Neural-network predictions for materials that may not exist.

Calculations on V₄NbIr₅ (P4/mmm, no. 123) with ML-r2SCAN yield a r.m.s. Fermi speed of 4.63 ×10⁵ m/s.
With ML-HSE06 with spin–orbit coupling, we obtain for the Mg₀.₆₂₅Cd₀.₃₇₅Te/MgTe₀.₆₈₇₅Se₀.₃₁₂₅ interface, strained to CdTe (110) an estimated E_g(MgSe₀.₃₁₂₅Te₀.₆₈₇₅) of 2.39 eV.
Calculations on RbNiInBr₆ (P312, no. 149) with ML-r2SCAN+U+rVV10 yield a hole effective mass in the ab plane of 4.1 mₑ.
Calculations on interstitial Pd in As8S9 (P2/c) with ML-r2SCAN+rVV10, against HSE06's band edges yield a deepest defect transition level, from the nearer of the VBM and CBM of 0.83 eV.
Calculations on Sr on the Ag site in wurtz-stannite AgCd₂GaS₄ (under the most favorable growth conditions for the defect) with ML-r2SCAN with HSE06 band edges (remark: further charges may be stable) yield a formation energy in the 0 charge state with the Fermi level at the valence band maximum of 1.95 eV.
With ML-r2SCAN, we obtain for LaAu₂Al (Cmcm, no. 63) a spectral extent of optical hyperbolicity of 0.000 eV.
Calculations on Ag₁₆Cu₈AsP₇S₃₂ (I-4, no. 82) with ML-r2SCAN yield an energy harvesting figure of merit in the optimum orientation of 2.11 GPa.
With ML-r2SCAN, we obtain for Cu₅Ga₂Al (I4/mmm, no. 139) a C11 of 181 GPa.
With ML-r2SCAN+rVV10, we obtain for SbO₂ (C2/m, no. 12) (absolute temperature 300 K) a 50% thermal conductivity accumulation frequency of 60.0 cm-1.
With ML-r2SCAN, we obtain for ordered Hf₀.₅Zr₀.₅NiSn (R3m, no. 160) a net magnetic moment μ of 0.000 μB per atom.
Calculations on RbH₂Cl₃ (C2/c, no. 15) with ML-r2SCAN with spin–orbit coupling yield a conduction-band spin splitting Δ_c of 0.0 meV.
With ML-r2SCAN shifted to the HSE06 gap, we obtain for BiAsO3 (P21/c) an E_onset (direct absorption, α = 1/μm) of 4.02 eV.
Calculations on La₇Sc₇GeP₉ (I4/mmm, no. 139) with ML-r2SCAN yield an imaginary part of the interband dielectric function at 5 eV of 8.46.
Calculations on HoWO₄Cl (P-1, no. 2) with ML-r2SCAN shifted to the HSE06 gap yield a Δn(λ → ∞) of 0.085.
Calculations on NaGd₂OsO₆ (P2₁/c, no. 14) (absolute temperature 300 K) with ML-r2SCAN yield a 90% thermal conductivity accumulation frequency of 127 cm-1.
Calculations on Ba₁₄SrPd (Amm2, no. 38) with ML-r2SCAN yield a lowest Drude plasma frequency of 0.97 eV.
With ML-r2SCAN with spin–orbit coupling, we obtain for Sc₆MgO₇(PO₄)₂ (C2, no. 5) a conduction-band spin splitting Δ_c of 0.0 meV.
With ML-r2SCAN, we obtain for CaIr₆Sn₃Si (Cmme, no. 67) a speed of sound (transverse waves) of 2.33 km s⁻¹.
Calculations on Mn7MoO16 (P2/m) with ML-r2SCAN+U shifted to the HSE06 gap yield a refractive index at 589 nm of 3.09.
Calculations on La₄Y₇Cu₂Pt₈Au₆ (P-1, no. 2) with ML-r2SCAN yield a solar absorptance α_s (opaque) of 43.9 %.
With ML-r2SCAN, we obtain for NbCoAl₂ (P4/mmm, no. 123) a speed of sound (transverse waves) of 4.11 km s⁻¹.
With ML-r2SCAN, we obtain for Al₇Cu₃Ni₂Mo (Imm2, no. 44) a Re ε_r at 633 nm wavelength of 4.6.
With ML-r2SCANh, of the electrons alone, at long wavelengths, we obtain for K₂Ag₂US₄ (C2, no. 5) a birefringence of 0.371.
Calculations on CsZn(CO₃)(OH) (P6₃/m, no. 176) with ML-r2SCAN+rVV10 yield a C33 of 62 GPa.
With ML-r2SCAN, we obtain for NaLiSi₂O₅ (P2₁, no. 4) a mean LO phonon frequency ω_LO of 70.4 meV.
With ML-r2SCAN+U, we obtain for Zr3Mn11Fe3Os4O30 (R-3m) (at 300 K) a four-phonon percentage of the total scattering rate of heat-carrying phonons of 5.44.
Calculations on CuIn₃Si₂ (C2/m, no. 12) with ML-r2SCAN yield a C13 of 40 GPa.
Calculations on ZnGa4As4Te (I-4) (at 300 K) with ML-r2SCAN+rVV10 yield a median phonon group velocity (heat-carrying modes) of 2.38 km s⁻¹.
With ML-HSE06, we obtain for LaHfSbO₆ (P1, no. 1) an estimated E_g^dir of 5.16 eV.
Calculations on amorphous Zr60Si19B17Hf4 with ML-r2SCAN (remark: a learned potential made the glass) yield an average bond distance of 2.958 Å.
Calculations on MgHfN₂ (I4₁/amd, no. 141) with ML-r2SCAN yield a B of 203 GPa.
Calculations on Ta2Ti4NbVW (P-1) with ML-r2SCAN yield a C44 of 54.4 GPa.